Rough figures, taken from calculations and perturbed at random

When a V_Zr vacancy paired with a hydrogen atom at an interstitial site in HfZrO4 (space group Pc) (an ordered alloy) is calculated with approximate HSE06 (remark: v_Zr–H_i(-5) may not be converged), the transition level above valence band (-3/-5) is 5.97 eV.

We ran approximate HSE06 on the first-neighbour pair formed by the Fe_Ga substitutional defect and the Si-on-Ga substitution in beta-Ga2O3 and found that its thermodynamic +1/0 level above the valence band is 3.49 eV.

When the Sn_Hf substitutional defect as a nearest neighbour of N on the O sublattice in monoclinic HfO2 is calculated with approximate HSE06, the transition level for +1/-1 relative to the VBM is 1.79 eV.

When Mg at a site normally held by Al paired with substitutional C on the N site at nearest-neighbour distance in wurtzite AlN (space group P63mc) is calculated with approximate HSE06 (remark: C_N–Mg_Al(+5) can rearrange into a lower defect; C_N–Mg_Al(+5) may not be converged; C_N–Mg_Al(+4) can rearrange into a lower defect; C_N–Mg_Al(+4) may not be converged), the thermodynamic charge transition level (+5/+4) from the valence band is -0.08 eV.

We ran approximate HSE06 on an extra H atom between lattice sites immediately neighbouring C on the O sublattice in α-Al2O3 (remark: C_O–H_i(+7) may not be converged; C_O–H_i(+5) may not be converged; the host may rearrange around C_O–H_i(+5)) and found that its ε(+7/+5) referenced to the valence band edge is 1.17 eV.

When the Te-on-Si substitution directly beside a single O interstitial in diamond cubic Si is calculated with approximate HSE06, the energy of the +2/+1 transition above the valence band top is 0.94 eV.